A fitted model's guesses for known or invented materials (not first-principles results)

1. Sn2Bi3Pt7C4 (R3): ML-r2SCAN+rVV10 ħω_p 3.03 eV
2. a-Al0.77Ba0.23OxNy (N/(N+O) = 0.16): ML-r2SCAN+rVV10 (remark: a learned potential made the glass) formation energy per atom (E_form) -2.91 eV atom⁻¹
3. Y2(CN2)3 (R-3c), niobium replacing nitrogen (NbN): ML-hybrid DFT (HSE06) (remark: further charges may be stable) E(0/−) - E_VBM 3.66 eV
4. MoSe4Br (P-1): ML-r2SCAN+rVV10 hole effective mass 1.95 m₀
5. C13H17N3O4 (P-1), (01-2) surface plane, from the bulk band edges: ML-DFT (r2SCAN) ionization energy 5.54 eV
6. a-Y0.64Si0.36OxNy (N/(N+O) = 0.1): ML-r2SCAN+rVV10 (remark: a learned potential made the glass) density 4.38 g/cm^3
7. Pb4SeS3 (R-3m), (01-18) surface plane: ML-r2SCAN+rVV10 ionization energy 4.58 eV
8. Ca2V2O7 (C2/c): ML-DFT (r2SCAN) static dielectric constant 8.5